Properties predicted by machine learning for known or invented materials (not simulated directly).

Calculations on CoSO4 (Cmcm) with ML-r2SCAN+U yield a universal anisotropy index A^U of 0.5.
With ML-r²SCAN, we obtain for AuZr5In4 (P4/mmm) a universal anisotropy index A^U of 0.8.